ML-r2SCAN+U and HSE06 predicts that Ba$_{2}$PdGe$_{2}$O$_{7}$ (space group P-42$_{1}$m, #113) has a static dielectric constant of 8.7.
ML-r²SCAN predicts that the (112) face of V$_{2}$B (space group I4/mcm, #140) has a work function Φ of 3.52 eV.
ML-r2SCAN+rVV10 gives Sr$_{2}$MnAg$_{2}$Te$_{7}$ (space group R-3m, #166) an incompressibility of 40.9 GPa.
ML-r2SCAN+rVV10 predicts that Ti$_{6}$O(0001) on Bi$_{4}$Si$_{3}$O$_{12}$(100) (remark: this method failed a lab check) has a separation work of 3.66 J m⁻².
ML-r²SCAN gives a neutral vacant S site in CdGeS$_{2}$ (space group I-42d, #122) (sulfur-rich environment) a ΔE$_{f}$ of 2.35 eV.
ML-r2SCAN+rVV10 with HSE06 band edges predicts that a MoB(001) contact to CoF$_{2}$(110) (remark: this method failed a lab check) has a barrier height Φ$_{Bn}$ of 2.66 eV.
ML-HSE06 gives the (130) face of Mn$_{2}$AuS$_{3}$ (space group Ibam, #72) (from the bulk band edges) an ionization potential of 6.38 eV.
ML-r²SCAN predicts that La$_{3}$Rh$_{2}$Au$_{4}$ (space group C2/m, #12) has a room-temperature resistivity of 49 uOhm cm.
ML-r²SCAN gives Sr$_{2}$AuAlS$_{5}$ (space group Cmc2$_{1}$, #36) an incompressibility of 42.8 GPa.
ML-r²SCAN gives the (10-13) face of NbCr$_{14}$Pb$_{2}$W$_{7}$Se$_{37}$ (space group P-3m1, #164) a H adsorption energy (r2SCAN) of -0.45 eV.
ML-r2SCAN+U, with HSE06's ε∞ gives Ba$_{3}$Fe$_{3}$SbGe$_{2}$O$_{14}$ (space group P321, #150) a static dielectric constant of 12.1.
ML-r2SCAN+rVV10 predicts that Al$_{3}$Sc(111) on orthorhombic perovskite-structured LaScO$_{3}$(010) (remark: this method failed a lab check) has an ideal work of separation (W$_{sep}$) of 1.55 J m⁻².
ML-r²SCAN gives Sr$_{14}$Tm$_{7}$MgTa$_{7}$O$_{43}$ (space group P2$_{1}$/c, #14) a rigidity modulus of 86 GPa.
ML-HSE06 predicts that the (100) face of SbRhS (space group P2$_{1}$3, #198) (from the bulk band edges) has an ionization potential of 5.60 eV.
ML-r2SCAN+rVV10 with HSE06 band edges gives a RuO$_{2}$(110) contact to CaZn$_{2}$As$_{2}$(0001) (remark: this method failed a lab check) a barrier height Φ$_{Bn}$ of 1.12 eV.
ML-DD-RSH-CAM gives Cr on Al's site in Ca3Al2Si3O12 (space group Ia-3d) (remark: further charges may be stable) a trap level E$_{t}$ − E$_{v}$ (−/0) of 6.87 eV.
ML-r2SCAN+rVV10 gives the (001) face of ordered Mg$_{0.5}$Cd$_{0.5}$Sb$_{2}$ (space group F222, #22) a surface energy σ of 0.50 J m⁻².
ML-HSE06 gives Cu3F8 (space group P21/c) an optical dielectric constant of 3.15.
ML-r²SCAN predicts that ScHfZn4Si2 (space group Fmmm) has a rigidity modulus of 69 GPa.
ML-r2SCAN with HSE06's shift gives Ti$_{0.47}$Y$_{0.38}$Mg$_{0.15}$O$_{x}$ glass (remark: a learned potential made the glass; this method failed a lab check) an estimated Tauc gap of 4.41 eV.
ML-r²SCAN predicts that amorphous Co73P27 (remark: a learned potential made the glass) has a volumetric mass density of 7.86 g/cc.
ML-r2SCAN with HSE06 band edges gives Pt$_{3}$In on CdS(000-1) (remark: this method failed a lab check) a barrier height Φ$_{Bn}$ of 0.38 eV.
ML-HSE06 gives a vacant Zr site in ZrRhSn (space group Cm, #8) (remark: further charges may be stable) a trap level E$_{t}$ − E$_{v}$ (0/+) of 0.16 eV.
ML-r2SCAN and PBEsol+U gives MnScAlTe$_{4}$ (space group P2$_{1}$, #4) an optical dielectric constant of 9.4.
ML-r²SCAN gives Li4Zn3Ag2I12 (space group Pnma) an estimated band gap E$_{g}$ of 3.10 eV.
ML-r²SCAN predicts that Y$_{2}$MnIr$_{4}$P$_{3}$ (space group P-4m2, #115) has a ħω_p of 1.96 eV.
ML-r²SCAN gives the (10-1) surface of Ti5CO5 (space group C2/m) a surface energy σ of 1.21 J m⁻².
ML-r2SCAN+rVV10 predicts that Al$_{2}$VGe$_{3}$S$_{9}$ (space group Cmm2, #35) has a ħω_p of 0.82 eV.
an ML model of a dielectric-dependent hybrid+SOC gives the junction between LaAlO$_{3}$ and CaHf$_{0.5}$Ti$_{0.5}$O$_{3}$ (substrate: YAlO$_{3}$(001)) (remark: this method failed a lab check) a valence band offset of LaAlO$_{3}$ with respect to CaHf$_{0.5}$Ti$_{0.5}$O$_{3}$ of 0.08 eV.
ML-r2SCAN+U gives InCrSO$_{6}$ (space group P-31c, #163) (300 K) a lattice thermal conductivity κ$_{pure}$ of isotopically pure material of 15.4 W/m-K.
ML-r²SCAN gives a neutral vacant Co site in Co$_{21}$As$_{2}$B$_{6}$ (space group Fm-3m, #225) (cobalt-rich environment) a ΔE$_{f}$ of 0.84 eV.
ML-r2SCAN+U predicts that TlPbCuSiO$_{4}$ (space group P2$_{1}$/c, #14) (300 K) has a lattice thermal conductivity κ$_{pure}$ of isotopically pure material of 0.60 W/m-K.